Estimated by a model fitted to DFT

compound; functional; work of separation [J/m²]
HgIn(10-14) (R-3m)/MoP2(111) (Cmc2_1); ML-r2SCAN+rVV10; 1.51
Ru(10-10) (P6_3/mmc)/Mo2GaC(0001) (P6_3/mmc); ML-r2SCAN+rVV10; 6.05